Approximate values from a learned model for known or invented materials

With ML-r²SCAN, we obtain for trigonal Ca3OS2 (space group P-3m1) (absolute temperature 300 K) a lattice thermal diffusivity α_L of 4.6 mm²/s.
With ML-r²SCAN+rVV10 and r²SCAN, we obtain for trigonal Ca2H6O6Pt (space group P-3) an electron-polaron binding energy E_b of 226 meV.